TaCoB2 in Pnma by ML-r²SCAN -> size of the spin polarisation at Fermi level 0 %
Ca6Te2SeS3 in P21/c, no. 14 by ML-DD-r²SCANH with spin-orbit coupling -> excess of the least direct gap over the band gap by DD-r2SCANH 0.17 eV
PaNaCs2Se4 in P2/m, no. 10 by ML-r²SCAN+rVV10 shifted to the HSE06 gap -> refractive index at 589 nm 2.4
Au4MgLaCs2 in I-42m, no. 121 by ML-r²SCAN+rVV10 -> cohesive energy 3.3 eV/atom
GaVW2O8 in P2/c by ML-r²SCAN+U -> vibrational free energy (200 K) 64 meV/atom
NaBa3Fe2N3 in Cccm by ML-r²SCAN -> net moment 0.00 μB per atom
Rb2ThTeO6 in Fm-3m by ML-r²SCAN shifted to the HSE06 gap -> onset of direct absorption at 1 per μm 5.6 eV
Cr8WV2 in C2/m, no. 12 by ML-r²SCAN -> net moment 0.00 μB per atom
Ga2TeS4 in I4/m, no. 87 by ML-r²SCAN+rVV10 -> mean phonon frequency 208 cm-1
HgMg4S5 in I-4m2, no. 119, v(S), in the growth regime where the defect forms most readily by ML-r²SCAN with HSE06 band edges (remark: further charges may be stable) -> formation energy with Fermi level at valence band top (charge +1) 1.1 eV
In3O5 in P-1, no. 2 by ML-r²SCAN -> estimated least direct gap slope with log volume -5.6 eV
BiCrBa2O6 in Fm-3m, no. 225 by ML-r²SCAN -> largest atomic moment 2.2 μB